Crystal; Method; Remark; Estimated Tauc gap [eV]
a-Te84S16; ML-r²SCAN with HSE06's shift; "a learned potential made the glass; this method failed a lab check"; 0.51
a-Sb54Te28P12S6; ML-r²SCAN with HSE06's shift; "a learned potential made the glass; this method failed a lab check"; 0.37
amorphous Sr49Pt41Ga10 oxide; ML-r²SCAN with HSE06's shift; "a learned potential made the glass; this method failed a lab check"; 3.72
a-Ta2O5–ZrO2–HfO2–B2O3 (28.1 mol% Ta2O5, 31.5 mol% ZrO2, 31.5 mol% HfO2, 8.9 mol% B2O3); ML-r²SCAN with HSE06's shift; "a learned potential made the glass; this method failed a lab check"; 4.86
a-La2O3-Bi2O3 (molar ratio 78:22); ML-r²SCAN with HSE06's shift; "a learned potential made the glass; this method failed a lab check"; 3.51
a-Se47Ge30Hf23; ML-r²SCAN with HSE06's shift; "a learned potential made the glass; this method failed a lab check"; 1.52
a-HfO2–SiO2–La2O3 (66.3 mol% HfO2, 26.7 mol% SiO2, 7 mol% La2O3); ML-r²SCAN with HSE06's shift; "a learned potential made the glass; this method failed a lab check"; 5.78
a-Si0.73Ta0.27O1.42N0.47; ML-r²SCAN with HSE06's shift; "a learned potential made the glass; this method failed a lab check"; 3.97
a-S37Ge29Ga27Se7; ML-r²SCAN with HSE06's shift; "a learned potential made the glass; this method failed a lab check"; 1.08
a-Si0.92Te0.08O0.41N1.06; ML-r²SCAN with HSE06's shift; "a learned potential made the glass; this method failed a lab check"; 4.09
a-HfO2–ZrO2–Ta2O5–PbO (54.2 mol% HfO2, 28.2 mol% ZrO2, 13 mol% Ta2O5, 4.5 mol% PbO); ML-r²SCAN with HSE06's shift; "a learned potential made the glass; this method failed a lab check"; 4.80
a-SnO2–La2O3 (68.4 mol% SnO2, 31.6 mol% La2O3); ML-r²SCAN with HSE06's shift; "a learned potential made the glass; this method failed a lab check"; 3.60
amorphous Al61Si34B5 oxynitride with 48% N; ML-r²SCAN with HSE06's shift; "a learned potential made the glass; this method failed a lab check"; 4.86
amorphous As95Al5 oxynitride with 20% N; ML-r²SCAN with HSE06's shift; "a learned potential made the glass; this method failed a lab check"; 3.73
a-Se71As20S6Ga3; ML-r²SCAN with HSE06's shift; "a learned potential made the glass; this method failed a lab check"; 1.52
amorphous Al56Si32B12 oxide; ML-r²SCAN with HSE06's shift; "a learned potential made the glass; this method failed a lab check"; 6.28
a-Al2O3–ZrO2–TiO2 (56.2 mol% Al2O3, 34.4 mol% ZrO2, 9.4 mol% TiO2); ML-r²SCAN with HSE06's shift; "a learned potential made the glass; this method failed a lab check"; 4.53
a-In45S43Te12; ML-r²SCAN with HSE06's shift; "a learned potential made the glass; this method failed a lab check"; 0.97
a-Si0.65Ta0.35O1.04N0.75; ML-r²SCAN with HSE06's shift; "a learned potential made the glass; this method failed a lab check"; 3.62
amorphous Y30Ti29Hf25Ta16 oxide; ML-r²SCAN with HSE06's shift; "a learned potential made the glass; this method failed a lab check"; 4.44
a-Si0.78B0.11Nb0.11O0.98N0.68; ML-r²SCAN with HSE06's shift; "a learned potential made the glass; this method failed a lab check"; 3.63
a-Se48Sb28Zr19As5; ML-r²SCAN with HSE06's shift; "a learned potential made the glass; this method failed a lab check"; 1.19
a-Hf0.67Ge0.27Si0.06O0.92N0.72; ML-r²SCAN with HSE06's shift; "a learned potential made the glass; this method failed a lab check"; 3.52
amorphous Si76Fe17Y7 oxynitride with 5% N; ML-r²SCAN with HSE06's shift; "a learned potential made the glass; this method failed a lab check"; 4.82